# ML estimates for known or invented materials

When a-Nb$_{0.87}$Y$_{0.13}$O$_{2.37}$ is calculated with ML-r2SCAN+rVV10 (remark: a learned potential made the glass), the formation energy is -2.97 eV/atom.
When amorphous Hf41Zr36Lu23 oxide is calculated with ML-r2SCAN+rVV10 (remark: a learned potential made the glass), the formation energy is -3.73 eV/atom.
When amorphous Sr55Ta45 oxide is calculated with ML-r2SCAN+rVV10 (remark: a learned potential made the glass), the formation energy is -3.24 eV/atom.
When a-Ge$_{0.21}$Te$_{0.19}$Se$_{0.6}$ is calculated with ML-r2SCAN+rVV10 (remark: a learned potential made the glass), the formation energy is -0.09 eV/atom.
We ran ML-r2SCAN+rVV10 on a-Ge$_{0.67}$Al$_{0.2}$Sr$_{0.1}$Sc$_{0.03}$O$_{1.78}$ (remark: a learned potential made the glass) and found that its formation energy is -2.19 eV/atom.
We ran ML-DFT (r2SCAN) on Al$_{0.56}$Ni$_{0.19}$Si$_{0.19}$B$_{0.06}$ amorphous alloy (remark: a learned potential made the glass) and found that its formation energy is -0.14 eV/atom.
We ran ML-r2SCAN+rVV10 on a-In$_{0.27}$Ge$_{0.35}$S$_{0.38}$ (remark: a learned potential made the glass) and found that its formation energy is -0.27 eV/atom.
When a-In$_{0.06}$As$_{0.66}$Sb$_{0.28}$ is calculated with ML-r2SCAN+rVV10 (remark: a learned potential made the glass), the formation energy is 0.06 eV/atom.